Estimated by a model fitted to DFT

Compound & Space group & System & Theory & Result \\
\hline
Al2O3 & C2/m & interstitial Y diffusion, θ-phase, charge +3 & ML-estimated r2SCAN & hopping barrier for long-range diffusion 1.41 eV \\
Ge & - & vacancy-assisted Te on Ge sites (with V_Ge) in charge state +1, diamond-cubic & ML-r2SCAN & rate-limiting migration barrier 1.27 eV \\
zinc-blende ZnS & - & Si atom at an interstitial site, q = +2 & estimated r2SCAN & rate-limiting migration barrier 0.89 eV \\
HfO2 & P21/c & Se migration by the interstitial mechanism, monoclinic, charge 0 & estimated r2SCAN & energy barrier for diffusion (excluding formation) 1.98 eV \\
In0.5Ga0.5As, with In and Ga in alternate (001) planes (the real alloy is mostly random) & - & F(i), q = +1 & ML-HSE06 & hopping barrier for long-range diffusion 1.41 eV \\
CaF2 & - & Ge_Ca–V_Ca complex, q = 0, fluorite-type & ML-predicted r2SCAN & kinetic barrier to long-range diffusion 1.98 eV \\
InGaZnO4 & - & +3 state of diffusing Co interstitials, ordered crystalline & ML-HSE06 & migration energy 1.15 eV \\
rutile TiO2 & - & W in interstitial configuration in the +3 charge state & ML-HSE06 & migration barrier 1.83 eV \\
Si3N4 & P63/m & mobile interstitial O carrying total charge +2, β-phase & ML-HSE06 & migration barrier 1.58 eV \\
monoclinic ZrO2 & - & Ge_i carrying total charge -2 & ML-predicted HSE06 & diffusion barrier 1.94 eV \\
GaP & F-43m & interstitial Se atom [+2], zinc-blende & ML-predicted HSE06 & migration barrier 1.22 eV \\
ZnSe & F-43m & Cu in interstitial configuration in the +2 charge state, zinc-blende & ML-r2SCAN & hopping barrier for long-range diffusion 0.34 eV \\
ZnO & - & Co(i)^0, wurtzite & ML-estimated r2SCAN & kinetic barrier to long-range diffusion 0.48 eV \\
La2O3 & P-3m1 & migration of interstitial iodine, hexagonal, charge +1 & estimated r2SCAN & migration barrier 1.01 eV \\
rhombohedral LiTaO3 & - & interstitially diffusing Hf, q = +4 & ML-HSE06 & migration enthalpy 3 eV \\
HfSiO4 & I41/amd & As_O bound to a nearest-neighbour O vacancy carrying total charge +1, zircon-type & ML-r2SCAN & diffusion barrier 2.73 eV \\
orthorhombic Si2N2O & - & substitutional As on the N sublattice diffusing with a N vacancy with charge +3 & ML-predicted r2SCAN & migration barrier 3.67 eV \\
zinc-blende AlAs & - & O(i) [0] & ML-HSE06 & diffusion barrier 2.24 eV \\
YF3 & Pnma & interstitial S with charge -2, orthorhombic & estimated HSE06 & activation energy for migration 1.09 eV \\
MgO & Fm-3m & interstitially diffusing Sc, q = +1, rock-salt & surrogate r2SCAN & energy barrier for diffusion (excluding formation) 1.05 eV \\
Cu2O & - & B on interstitial sites in the -1 charge state, cuprite & estimated HSE06 & rate-limiting migration barrier 1.24 eV \\
BN & - & diffusing Nb interstitials with charge +3, zinc-blende & ML-r2SCAN & kinetic barrier to long-range diffusion 2.09 eV \\
zinc-blende GaSb & - & vacancy-assisted Zr on Ga sites (with V_Ga) in the 0 charge state & estimated r2SCAN & rate-limiting migration barrier 1.79 eV \\
3C-SiC & - & interstitial O atoms in charge state +2 & surrogate HSE06 & migration enthalpy 3.77 eV \\